Machine-learning estimates, not calculations

ML-DFT (r2SCAN) gives As migration by the vacancy mechanism in HfO2 (Pca21) (polar orthorhombic, on O's site, paired with a vacancy of O, charge -1) a migration barrier of 3.09 eV.
ML-predicted hybrid DFT (HSE06) gives migration of the C interstitial in diamond-cubic Ge (Fd-3m, #227) (q = +2) a migration barrier of 0.73 eV.
estimated DFT (r2SCAN) predicts that migration of the Co interstitial in tetragonal ZrO2 (P4_2/nmc, #137) (q = +3) has a migration barrier of 2.63 eV.
ML-hybrid DFT (HSE06) predicts that migration of the Ti interstitial in rhombohedral YOF (R-3m, #166) (q = +3) has a migration barrier of 1.84 eV.
ML-predicted DFT (r2SCAN) gives migration of the W interstitial in orthorhombic YF3 (Pnma, #62) (q = +6) a migration barrier of 2.64 eV.
ML-estimated hybrid DFT (HSE06) predicts that C-vacancy-assisted migration of C-site Cu in diamond-cubic C (Fd-3m, #227) (q = +1) has a migration barrier of 6.79 eV.
ML-predicted hybrid DFT (HSE06) predicts that migration of the Zn interstitial in zircon-type ZrSiO4 (I4_1/amd, #141) (q = 0) has a migration barrier of 0.38 eV.
ML-predicted DFT (r2SCAN) gives migration of the W interstitial in zinc-blende AlAs (F-43m, #216) (q = +1) a migration barrier of 1.39 eV.
estimated DFT (r2SCAN) predicts that Sc-vacancy-assisted migration of Sc-site Fe in bixbyite Sc2O3 (Ia-3, #206) (q = -4) has a migration barrier of 2.19 eV.
estimated DFT (r2SCAN) predicts that Cr migration by the interstitial mechanism in Y3Al5O12 (Ia-3d) (garnet, charge 0) has a migration barrier of 0.75 eV.
ML-DFT (r2SCAN) predicts that As-vacancy-assisted migration of As-site Cl in zinc-blende GaAs (F-43m, #216) (q = +3) has a migration barrier of 2.43 eV.
surrogate DFT (r2SCAN) predicts that Ti-vacancy-assisted migration of Ti-site H in hcp Ti (P6_3/mmc, #194) has a migration barrier of 0.77 eV.
ML-predicted DFT (r2SCAN) predicts that migration of the Au interstitial in zinc-blende CdTe (F-43m, #216) (q = +1) has a migration barrier of 0.52 eV.
surrogate DFT (r2SCAN) predicts that migration of the Zr interstitial in β-Si3N4 (P6_3/m, #176) (q = +4) has a migration barrier of 0.74 eV.
ML-DFT (r2SCAN) gives Si-vacancy-assisted migration of Si-site Re in 4H-SiC (P6_3mc, #186) (q = 0) a migration barrier of 4.74 eV.
ML-predicted DFT (r2SCAN) gives O-vacancy-assisted migration of O-site C in α-quartz GeO2 (P3_121, #152) (q = -2) a migration barrier of 3.47 eV.